Estimates from a network trained on simulations (not calculations).

formula  space group  theory  conduction spin splitting [meV]
C$_9$H$_{19}$O$_4$PGe  P2$_1$  ML-r2SCAN+SOC  0.0
LaAuCaTe$_3$  P2$_1$/m  ML-r2SCAN+SOC  0.0